Output of a DFT surrogate for possibly hypothetical materials (not simulated directly).

ML-r²SCAN gives the Sc₅Si₃/CdZnTe₂(001) contact an interface energy per unit area of -0.19 J/m².
ML-r²SCAN+rVV10 with HSE06 band edges predicts that orthorhombic distrontium silicide (100) on top of fluorite thorium dioxide (110) has a ΔE_v (film relative to the substrate) of 4.17 eV.